Estimates from a network trained on simulations for materials that may not exist (not simulated directly):

Within ML-r2SCAN, Mn2Fe3Pd (space group P-3m1) (remark: without LO-TO splitting) is found to have a highest phonon wavenumber at q = 0 (without LO–TO splitting) of 272 cm⁻¹.